# Surrogate-model predictions for materials that may not exist (not simulated directly)

compound  space group  case  theory  surface formation energy [J m-2]
(110) monoclinic Cs₄NaTa₅O₁₅ surface  Pm  -  ML-DFT-r2SCAN  0.81
(101̄1) rhombohedral Cd₆InP₄I₃ surface  R3  -  ML-r2SCAN+rVV10  0.49
tetragonal PbSe₂ (lead diselenide)  I4/mcm  (101)-oriented surface  ML-r2SCAN+rVV10  0.43
(011) orthorhombic Th₃₂Mg₇ScN₄₀ surface  Immm  -  ML-DFT-r2SCAN  1.30
(001) tetragonal Ba₈MgSn₂Ge₁₄Pd₇Au₈ surface  P4/nmm  -  ML-DFT-r2SCAN  0.63
(001) orthorhombic CuAuGeSe₃ surface  I222  -  ML-r2SCAN+rVV10  0.38
(011) orthorhombic SrLaAuTe₂S surface  Cmcm  -  ML-r2SCAN+rVV10  0.54
Ti3Re2Ga  P4/mmm  (102) surface  ML-DFT-r2SCAN  2.63
(0001) trigonal LiTi₃Se₄ surface  P3̄m1  -  ML-DFT-r2SCAN  0.47
(111) cubic AlMo surface  Fd3̄m  -  ML-DFT-r2SCAN  1.97
(202̄5) rhombohedral AlSi₂ surface  R3̄m  -  ML-r2SCAN+rVV10  1.12
(311) orthorhombic Y₂TiO₅ surface  Cmc2₁  -  ML-DFT-r2SCAN  1.03